Machine-learning estimates, not calculations

Pt diffusing interstitially in ordered zinc blende In0.5Ga0.5As in P-4m2 (charge state 0) was studied in surrogate r2SCAN, where its migration barrier equals 0.49 eV.
Within estimated r2SCAN, Ga diffusing interstitially in garnet Al5Y3O12 in Ia-3d (charge state +3) is found to have a migration barrier of 0.87 eV.
Within ML-predicted r2SCAN, Hf migration by the vacancy mechanism in Si in Fd-3m (diamond-cubic, on Si's site, paired with a vacancy of Si, charge -1) is found to have a migration barrier of 2.23 eV.
Within ML-estimated r2SCAN, Mn diffusing interstitially in wurtzite AlN in P63mc (charge state +3) is found to have a migration barrier of 2.19 eV.
Within surrogate HSE06, vacancy-assisted diffusion of substitutional P on Ga sites in zinc blende GaSb in F-43m (charge state +1) is found to have a migration barrier of 2.18 eV.
Vacancy-assisted diffusion of substitutional Mn on C sites in 4H-SiC in P63mc (charge state +1) was studied in surrogate r2SCAN, where its migration barrier equals 5.26 eV.
Within ML-predicted r2SCAN, vacancy-assisted diffusion of substitutional Nb on Ir sites in fcc Ir in Fm-3m is found to have a migration barrier of 2.47 eV.
Within ML-predicted r2SCAN, Ge migration by the interstitial mechanism in ZrO2 in P21/c (monoclinic, charge -2) is found to have a migration barrier of 1.92 eV.